formula & space group & system & method & remark & result \\
\hline
tetragonal SnO$_{2}$(100) deposited on trigonal SrGeTeO$_{6}$(0001) & - & - & ML-r2SCAN+rVV10 with HSE06 band edges & - & VBO (film relative to the substrate) -2.33 eV \\
orthorhombic Zn$_{3}$SeS$_{2}$ & #43 & point defect S$_\text{i}$ & ML-r2SCAN+rVV10 with HSE06 band edges & further charges may be stable & ε(+1/0) − E$_{v}$ 0.49 eV \\